These calculated values have been blurred a little, so none is exact

{"compound": "hexagonal silicon carbide", "space_group": "P63mc", "system": "Li_i migration, 4H, +1 charge state", "method": "approximate HSE06 hybrid DFT", "migration barrier within the (0 0 1) plane [eV]": 1.69}
{"compound": "aluminum nitride", "system": "As_i migration, -1 charge state", "method": "approximate r2SCAN meta-GGA", "3D migration barrier [eV]": 2.22}
{"compound": "m-hafnia", "system": "V_Hf–Li_i pair", "method": "approximate HSE06 hybrid DFT", "remark": "the host may rearrange around v_Hf–Li_i(+1); the host may rearrange around v_Hf(0)", "binding energy of the complex (energy cost of separating the pair) for V_Hf⁰ + Li_i⁺ -> (V_Hf-Li_i)⁺ [eV]": 1.43}
{"compound": "beta-Ga2O3", "space_group": "C2/m", "system": "Li on Ga's site next to Li on Ga's site", "method": "approximate HSE06 hybrid DFT", "remark": "the host may rearrange around Li_Ga–Li_Ga(+2); the host may rearrange around Li_Ga–Li_Ga(+1)", "(2+/+) defect level below the bottom of the conduction band [eV]": 3.89}
{"compound": "C", "space_group": "Fd-3m", "system": "As on C's site next to S on C's site", "method": "approximate HSE06 hybrid DFT", "remark": "As_C–S_C(0) has rearranged away from the named sites; the host may rearrange around As_C–S_C(0); As_C–S_C(-1) has rearranged away from the named sites; the host may rearrange around As_C–S_C(-1)", "(0/-) defect level above the top of the valence band [eV]": 3.49}
{"compound": "2H-tungsten disulphide", "space_group": "P63/mmc", "system": "O_S–Re_W pair", "method": "approximate HSE06 hybrid DFT", "remark": "the donor level of Re_W is probably too deep", "binding energy of the complex (energy cost of separating the pair) for O_S⁰ + Re_W⁰ -> (O_S-Re_W)⁰ [eV]": -0.88}
{"compound": "monoclinic zirconium dioxide", "system": "Al_Zr–Si_Zr pair", "method": "approximate HSE06 hybrid DFT", "remark": "the host may rearrange around Al_Zr–Si_Zr(+1)", "binding energy of the complex (energy cost of separating the pair) for Al_Zr⁰ + Si_Zr⁺ -> (Al_Zr-Si_Zr)⁺ [eV]": 0.95}
{"compound": "alpha-aluminum oxide", "system": "Y_Al–V_Al pair", "method": "approximate HSE06 hybrid DFT", "remark": "Y_Al–v_Al can rearrange into a lower defect; v_Al can rearrange into a lower defect", "binding energy of the complex (energy cost of separating the pair) for neutral defects [eV]": 1.06}
{"compound": "bixbyite indium(III) oxide", "system": "Si_In–Ti_In pair", "method": "approximate HSE06 hybrid DFT", "binding energy of the complex (energy cost of separating the pair) for Fermi level at the host's own trapped hole's level [eV]": 0.41}
{"compound": "A-lanthana", "system": "N_O–Y_La pair", "method": "approximate HSE06 hybrid DFT", "remark": "the host may rearrange around N_O–Y_La(+4); N_O(+4) may not be converged", "binding energy of the complex (energy cost of separating the pair) for N_O⁴⁺ + Y_La⁰ -> (N_O-Y_La)⁴⁺ [eV]": 0.51}
{"compound": "wurtzite GaN", "space_group": "P63mc", "system": "Si on Ga's site next to interstitial N", "method": "approximate HSE06 hybrid DFT", "binding energy of the complex (energy cost of separating the pair) for Si_Ga⁺ + N_i⁻ -> (Si_Ga-N_i)⁰ [eV]": 1.31}
{"compound": "cubic boron arsenide", "space_group": "F-43m", "system": "Br_i migration, zinc-blende, -1 charge state", "method": "approximate r2SCAN meta-GGA", "3D migration barrier [eV]": 1.59}
{"compound": "CuAu-I ordered InGaAs2", "system": "S_As–H_i pair, alloy with ordered site occupancy", "method": "approximate HSE06 hybrid DFT", "binding energy of the complex (energy cost of separating the pair) for Fermi level in the middle of the gap [eV]": -0.3}
{"compound": "Sc2O3", "space_group": "Ia-3", "system": "Ga migration by the vacancy mechanism, bixbyite, on Sc's site, paired with a vacancy of Sc, charge -3", "method": "approximate r2SCAN meta-GGA", "3D migration barrier [eV]": 2.09}
{"compound": "2H-tungsten diselenide", "system": "V_W–H_i pair", "method": "approximate HSE06 hybrid DFT", "binding energy of the complex (energy cost of separating the pair) for V_W²⁻ + H_i⁰ -> (V_W-H_i)²⁻ [eV]": 1.78}
{"compound": "monoclinic IGZO", "space_group": "P2/m", "system": "H_i migration, ordered crystalline, +1 charge state", "method": "approximate HSE06 hybrid DFT", "migration energy barrier along the [0 1 0] direction [eV]": 0.28}